Estimated by a model fitted to DFT

Formula  Space group  System  Functional  Migration barrier [eV]
TiO2 (titanium(IV) oxide)  P42/mnm, No. 136  diffusion of titanium-site rhenium via titanium vacancies, rutile, 1- charge state  ML-r2SCAN  2.45
MgO (magnesium monoxide)  Fm-3m, No. 225  manganese hopping between interstitial positions, rock-salt, neutral charge state  estimated r2SCAN  0.25
Si  Fd-3m  Mn migration by the vacancy mechanism, diamond-cubic, on Si's site, paired with a vacancy of Si, charge -2  ML-predicted r2SCAN  1.5
ZrO2 (zirconium(IV) oxide)  P42/nmc, No. 137  iron hopping between interstitial positions, tetragonal, 1+ charge state  ML-r2SCAN  1.85
GaAs (gallium monoarsenide)  F-43m, No. 216  vanadium hopping between interstitial positions, zinc-blende, 1+ charge state  ML-r2SCAN  0.93
AlN (aluminium nitride)  P63mc, No. 186  beryllium hopping between interstitial positions, wurtzite, neutral charge state  ML-estimated r2SCAN  1.46
SiC (carborundum)  P63mc, No. 186  diffusion of carbon-site cadmium via carbon vacancies, 4H, neutral charge state  surrogate r2SCAN  5.18
Cu2O (red copper oxide)  Pn-3m, No. 224  ruthenium hopping between interstitial positions, cuprite, 2+ charge state  ML-predicted r2SCAN  1.16
GeO2  P42/mnm  Ca migration by the vacancy mechanism, rutile, on Ge's site, paired with a vacancy of Ge, charge -6  ML-estimated HSE06  2.45
GaSb (gallium(III) antimonide)  F-43m, No. 216  tin hopping between interstitial positions, zinc-blende, 1+ charge state  surrogate HSE06  1.05
Ge (germanium)  Fd-3m, No. 227  diffusion of germanium-site tin via germanium vacancies, diamond-cubic, 2- charge state  ML-estimated r2SCAN  1.15
Nb (columbium)  Im-3m, No. 229  diffusion of niobium-site gallium via niobium vacancies, bcc  ML-predicted r2SCAN  1
HfO2 (hafnium(IV) oxide)  P21/c, No. 14  nitrogen hopping between interstitial positions, monoclinic, 3- charge state  surrogate r2SCAN  2.33
Ga2O3 (gallium sesquioxide)  C2/m, No. 12  diffusion of gallium-site nickel via gallium vacancies, β-phase, 4- charge state  ML-HSE06  1.96
AlAs (aluminium arsenide)  F-43m, No. 216  silicon hopping between interstitial positions, zinc-blende, 2+ charge state  ML-estimated r2SCAN  1.07
SnO2 (tin(IV) oxide)  P42/mnm, No. 136  rhenium hopping between interstitial positions, rutile, 3+ charge state  estimated HSE06  1.49